Approximate values: calculated results with some random noise added.

Entry for Y on Hf's site next to a vacancy of O in HfO2 (Pca21): approximate HSE06 hybrid DFT pair binding energy ((Y_Hf–V_O)^- formed from Y_Hf^- + V_O^0, energy cost of separating the pair) = about -0.23 eV.
For In in a void of the film (site 1, with 4 Ti and 5 Si as neighbours) at a contact of amorphous Ti0.50Si0.50 on Si, sample 23, approximate HSE06 + spin-orbit coupling gives the segregation energy with respect to a bulk site as about -1.6 eV.
Based on approximate r2SCAN meta-GGA, the highest transition-state energy among solute hops for the Cl–vacancy pair moving on the O sublattice in zirconium silicate (I41/amd, zircon-type, q = +1) (remark: At the highest saddle the closed shell isn't the lowest electronic state) is estimated at 3.53 eV.
For a system consisting of the (P_Si + O_i) complex in zinc-blende Si0.5Ge0.5 (chemically ordered alloy) (remark: P_Si–O_i(+1) can rearrange into a lower defect; P_Si(+1) can rearrange into a lower defect), the approximate r2SCAN meta-GGA pair binding energy ((P_Si–O_i)^+ formed from P_Si^+ + O_i^0, energy cost of separating the pair) is -0.1 eV.
The approximate r²SCAN (Ansatz, on VASP's structure, k points: 4) segregation energy with respect to a bulk site for substitutional Se on Ge site 2 (2 Ni and 3 Ge neighbors) in the film of the amorphous Ni0.50Ge0.50/Ge contact (sample 3) is about -1.87 eV.
The predicted pair binding energy (neutral defects, energy cost of separating the pair) for Al on Si's site next to P on Si's site in HfSiO4 (I41/amd), using approximate HSE06 hybrid DFT, is 6.8 eV.
The entry for Lu3Si5 on Si(001), with segregated Sr (remark: this method failed its lab check) records the approximate r²SCAN with HSE06 band edges barrier height ΦBp as 1.3 eV.
We consider Bi in Ag at 500 K, for which the approximate r2SCAN meta-GGA grain boundary segregation energy for the lowest-energy site is -0.4 eV.
This section concerns a Σ11(332) GB in Cu with interstitial O at site 1, whose average segregation energy per defect in approximate r2SCAN meta-GGA is about -1.53 eV.
Evaluating the acceptor ionization energy (0/-) for the (Li_Al + S_N) complex in wurtzite aluminum nitride with approximate HSE06 hybrid DFT gives 1.3 eV.
What does approximate HSE06 hybrid DFT give for the 3D migration energy barrier Em of Ti_i migration in indium phosphide (F-43m, zinc-blende, q = +2, unpaired electrons: 2)? about 1.4 eV.
If you need the site energy w.r.t. the main interface site (substituting for Ga, 1st GaN atomic layer) for Fe in place of Al or Ga at the interface of AlN on GaN(0001) (2.85×10¹⁴ per cm²), approximate r2SCAN meta-GGA gives 0.07 eV.
Q: What is the approximate r2SCAN meta-GGA average segregation energy per defect for a Σ5 (100) twist grain boundary in Cu with C at interstitial site 1 and substitutional S at the tight site? A: about -0.24 eV.
For the In0.4375Al0.5Ga0.0625P–GaAs heterointerface grown on GaAs(110), the valence band offset ΔEv (positive if lower in the second layer) at the approximate HSE06 + spin-orbit coupling level of theory is about -0.57 eV.
With approximate HSE06 hybrid DFT, the E_CBM - E(0/2-) for Si on Al's site next to Zn on Al's site in α-Al2O3 (R-3c) is 0.59 eV.
